crystal	space group	case	functional	result
ZrTaCu	Imma	(301) surface	ML-r2SCAN meta-GGA	work function 3.78 eV
Cs3Sc2Cl9	R-3c, no. 167	-	ML-r2SCAN and r2SCAN+rVV10	static permittivity 6.6